Estimates, from a fitted model

For each compound: ML-estimated Debye temperature Θ_D [kelvins]; ML-estimated average atomic volume [Å³/atom]; ML-estimated formation enthalpy [eV/atom]; ML-estimated maximum zone-centre phonon frequency [wavenumbers]; ML-estimated bulk modulus K [GPa]
Cr0.65Fe0.35, 541 11.7 0.06 330 203
W6Ru6Al, 366 14.6 -0.08 320 311
P4/nmm STaO, 297 15.4 -2.0 610 97
EuLa2B2, 197 25 -0.29 470 40.5
Sb2Zn0.679RhAu0.291, 257 21 -0.35 230 102
MnTi2B, 603 12.3 -0.56 590 177
GaPd2Sm2, 218 21 -0.9 190 83
P6_3/mmc NiAlCd, 332 15.3 -0.30 340 103
Li8GeS6, 423 17.0 -1.3 480 38.9
La2GaP9, 338 21 -0.73 460 59
TaSe0.17S1.83, 243 19.7 -1.2 400 55
H5BrO6, 275 10.5 -0.46 2900 14.8
Zr2.7Ni2Sn0.3, 307 17.4 -0.53 260 132
MgGeSb2, 233 30 -0.16 280 49.0
C2/c CdTi0.08Si0.92O3, 463 12.1 -2.5 1000 125
Cmcm DySn2Sb, 207 27 -0.60 160 61
ZnBa2TeO6, 382 13.6 -2.4 720 134
Pd3Cu, 289 14.1 -0.08 230 177
Fe15In2Nd2, 318 15.0 -0.05 300 106
Pmmn CuSrSe, 273 23 -1.2 200 55
Immm Al2CoY6, 278 26 -0.33 240 57
YbAs2Rh2, 268 17.0 -0.9 280 130
Ru4Bi12Tb, 166 26 -0.12 190 80
Mn2V4O, 430 12.1 -0.71 520 187
Nb0.21Zr0.79, 190 22 -0.05 210 97
PdNb11, 290 17.7 -0.07 250 190
P-3m1 CuIr2Te3.9S0.1, 158 23 -0.27 240 75
Ru3TbGe2, 363 16.3 -0.52 310 177
SrCo2, 237 18.0 0.11 240 74
Cc HgSr2Se3, 191 29 -1.6 200 43.7
Bi2AuCa, 141 27 -0.51 140 56
CuPTe2, 206 24 -0.04 290 42.8